| formula | space group | case | functional | remark | E(0/+1) - E$_{VBM}$ [eV] |
|---|---|---|---|---|---|
| BaP$_3$ | C2/m | S$_{P}$ center | ML-r2SCAN+rVV10 with HSE06 band edges | further charges may be stable | 0.8 |
| Mg2CdZnS4 | I-42m | Al on Zn's site | ML-r2SCAN with HSE06 band edges | further charges may be stable | 3.4 |
| CdCu$_2$GeTe$_3$S | Cm | H$_{i}$ center | ML-hybrid DFT (HSE06) | further charges may be stable | 0.7 |
| Ba2SnO4 | I4/mmm | Cl on O's site | ML-hybrid DFT (HSE06) | further charges may be stable | 4.3 |
| trilithium tantalate | C2/c | W$_{Ta}$ center | ML-hybrid DFT (HSE06) | further charges may be stable | 4.3 |
| magnesium scandium selenide | Fd$\bar{3}$m | Tm$_{Mg}$ center | ML-r2SCAN with HSE06 band edges | further charges may be stable; 4f levels left out | 2.0 |
| ZnSiN2 | I41/amd | Ir on Si's site | ML-hybrid DFT (HSE06) | further charges may be stable | 1.3 |
| Ag$_2$VO$_6$Sb | P$\bar{1}$ | Sb$_{V}$ center | ML-hybrid DFT (HSE06) | further charges may be stable | 0.4 |
| zinc indate | Fd$\bar{3}$m | C$_{O}$ center | ML-hybrid DFT (HSE06) | further charges may be stable | 2.3 |
| Cr$_3$NbDyBa$_5$O$_{15}$ | Cc | Dy$_{Ba}$ center | ML-r2SCAN with HSE06 band edges | further charges may be stable; 4f levels left out | 2.1 |
| sperrylite (platinum diarsenide) | - | V$_{As}$ center | ML-r2SCAN with HSE06 band edges | further charges may be stable | 0.4 |
| Ca2CdGeTe3S | Cm | Sm on Cd's site | ML-hybrid DFT (HSE06) | further charges may be stable; 4f levels left out | 1.4 |